Crystal; Symmetry; Case; Theory; Specific surface energy [J/m^2]
(0 1 1) Al6Au2Pt surface; No. 71; -; ML-r²SCAN; 1.29
K2Ta2O7; Fd-3m; (111) surface; ML-r²SCAN; 0.56
Al2MgGa2; I4/mmm; (100) surface; ML-r²SCAN; 0.74
Ba4Re2N; Fd-3m; (210) surface; ML-r²SCAN; 0.37